Estimates, from a fitted model

Columns: ML-estimated band gap [electron volts]; ML-estimated average atomic volume [Å³ per atom]; ML-estimated formation enthalpy [eV/atom]; ML-estimated θ_D [kelvins]
strontium magnesium molybdenum nitride SrMg2MoN4: 2.66, 14.44, -0.9, 457
BaZrSe2.9S0.1: 1.21, 27.5, -1.9, 226
Au2S0.85Se0.15: 1.97, 21.9, -0.02, 90.6
Rb2ZrB4O9: 5.45, 13.75, -2.9, 406
Cs6Tb3Rh2S18P3: 2.00, 28.2, -1.3, 191
Cs2Ge3HgTe8: 1.10, 37.0, -0.42, 126
orthorhombic cesium rubidium tin iodide Cs0.6Rb0.4SnI3 (Pnma, No. 62): 1.58, 43.7, -1.0, 114
lead tin sulfide Pb3Sn2S8: 1.10, 23.9, -0.50, 199